These calculated values have been blurred a little, so none is exact

approximate HSE06 predicts that Al at a Hf site paired with W substituting for Hf in HfZrO4 (Pc) (an ordered alloy) (remark: some electrons of Al_Hf–W_Hf(-4) may be the host's own; Al_Hf–W_Hf(-4) may not be converged; some electrons of W_Hf(-3) may be the host's own) has a binding energy (positive if they attract) (Al_Hf(-1) + W_Hf(-3) → Al_Hf–W_Hf(-4)) of -0.15 eV.

approximate HSE06 gives In on Hf's site next to Sn on Hf's site in monoclinic HfO2 (remark: the host may rearrange around In_Hf–Sn_Hf(+1); the host may rearrange around In_Hf(+1)) an energy gain upon In_Hf(+1) + Sn_Hf(0) → In_Hf–Sn_Hf(+1) of -0.14 eV.

approximate HSE06 gives the Ge_Si-C_i pair in 4H-SiC (P63mc) a complex binding energy, Ge_Si(0) + C_i(0) → Ge_Si–C_i(0) of 0.04 eV.

approximate HSE06 gives a nearest-neighbor pair of a vacancy on the fluorine site and a vacancy on the calcium site in CaF2 (Fm-3m) (remark: the host may rearrange around v_Ca–v_F(+2); a lower state of v_Ca–v_F(+2) may be missing; the host may rearrange around v_Ca(+1); a lower state of v_Ca(+1) may be missing) a binding energy associated with v_Ca(+1) + v_F(+1) → v_Ca–v_F(+2) of 0.38 eV.

approximate HSE06 predicts that a complex of a vacant B site and Si occupying one B site at nearest-neighbour separation in h-BN (P63/mmc) (remark: v_B can rearrange into a lower defect) has a binding energy (positive if they attract) (between neutral defects) of 4.31 eV.

approximate HSE06 predicts that As on the Si sublattice as a nearest neighbour of S substituting for Si in diamond cubic Si has a defect-pair binding energy for As_Si(+1) + S_Si(0) + e⁻ → As_Si–S_Si(0) of 1.43 eV.

approximate HSE06 gives an extra H atom between lattice sites and F at a site normally held by O on neighbouring sites in θ-Al2O3 a fixed-charge binding energy (q = 0) of 0.76 eV.

approximate HSE06 predicts that a C_Si substitution paired with a Na atom at an interstitial site in alpha-quartz SiO2 (P3221) (remark: the host may rearrange around C_Si–Na_i(-2); some electrons of C_Si–Na_i(-2) may be the host's own; C_Si–Na_i can rearrange into a lower defect; the host may rearrange around Na_i(-1)) has an energy released by the reaction C_Si(0) + Na_i(-1) + e⁻ → C_Si–Na_i(-2) of 2.16 eV.

approximate HSE06 gives lithium at a gallium site paired with zinc in place of one gallium atom in beta-Ga2O3 (C2/m) (remark: the host may rearrange around Li_Ga–Zn_Ga(+1)) a binding energy (attraction positive) for Li_Ga(+1) + Zn_Ga(0) → Li_Ga–Zn_Ga(+1) of 1.16 eV.

approximate HSE06 predicts that the O_S-V_S pair in molybdenite (MoS2) (P63/mmc) has a reaction energy gain for O_S(0) + v_S(-1) → O_S–v_S(-1) of 0.31 eV.

approximate HSE06 predicts that one Ti atom in place of a host Al atom as a nearest neighbour of Sc substituting for Al in wurtzite AlN has a binding energy in the neutral charge state of -0.31 eV.

approximate HSE06 gives the nearest-neighbour configuration of Ca occupying one Zr site and Mg substituting for Zr in monoclinic ZrO2 (P21/c) a complex binding energy for total charge -4 of -0.32 eV.

approximate HSE06 gives In substituting for Ga in the first coordination shell of In at a site normally held by Ga in zinc-blende GaAs a binding energy for E_F pinned at the conduction band's bottom of -0.34 eV.

approximate HSE06 gives substitutional C on the N site next to a single Zn atom replacing Ga in wurtzite GaN (P63mc) a binding energy in the neutral charge state of 0.92 eV.

approximate HSE06 gives a Si_As substitution next to a vacant B site in zinc-blende BAs an energy gain upon Si_As(-1) + v_B(0) → Si_As–v_B(-1) of 0.52 eV.

approximate HSE06 gives O on C's site next to a vacancy of C in diamond (C) a pair binding energy at total charge -1 of 4.4 eV.

approximate HSE06 predicts that the Si_Al substitutional defect paired with a single H interstitial at nearest-neighbour distance in zinc-blende AlAs has a pair binding energy at total charge +2 of -0.41 eV.

approximate HSE06 predicts that the Mg_Sc-Zr_Sc pair in cubic Sc2O3 (Ia-3) has a pair binding energy (Mg_Sc(-1) + Zr_Sc(+1) → Mg_Sc–Zr_Sc(0)) of 0 eV.

approximate HSE06 predicts that a vacancy of Te next to a vacancy of Te in zinc-blende CdTe has a binding energy of the complex formed via v_Te(0) + v_Te(+2) → v_Te–v_Te(+2) of 0.47 eV.

approximate HSE06 gives the H_i-H_i pair in cubic Y2O3 (Ia-3) a binding energy (positive if they attract) (between neutral defects) of 3.85 eV.

approximate HSE06 predicts that fluorine substituting for oxygen paired with a hydrogen interstitial in wurtzite BeO (P63mc) has an association energy for F_O(-1) + H_i(-1) → F_O–H_i(-2) of 0.2 eV.

approximate HSE06 gives a vacancy of Zn next to interstitial H in ZnTe (F-43m) a binding energy for v_Zn(-2) + H_i(+1) → v_Zn–H_i(-1) of 1.24 eV.

approximate HSE06 gives the V_In defect next to S occupying one P site in zinc-blende InP (F-43m) (remark: S_P–v_In can rearrange into a lower defect; v_In(0) can rearrange into a lower defect; the host may rearrange around v_In(0); v_In can rearrange into a lower defect) a E_B (neutral) of 1.42 eV.

approximate HSE06 gives the first-neighbour pair formed by Na at a site normally held by Mg and Ga at a site normally held by Mg in periclase (MgO) a binding energy (positive if they attract) (between neutral defects) of 6.28 eV.

approximate HSE06 gives the H_i-H_i pair in SiGe, ordered as zinc blende (the real alloy is random) a Fermi-level-dependent binding energy at the valence band's top of 0.37 eV.

approximate HSE06 gives a nearest-neighbor pair of an O atom at an interstitial site and Y on the La site in hexagonal La2O3 an energy lowering upon pairing, Y_La(0) + O_i(-2) → Y_La–O_i(-2) of 0.11 eV.

approximate HSE06 predicts that a complex of a germanium vacancy and a H_i interstitial in Ge-I has an association energy for v_Ge(-2) + H_i(-1) → v_Ge–H_i(-3) of 2.31 eV.

approximate HSE06 predicts that the W_In-Zn_Ga pair in crystalline InGaZnO4, with Ga and Zn ordered in rows has a pair binding energy at total charge 0 of 0.08 eV.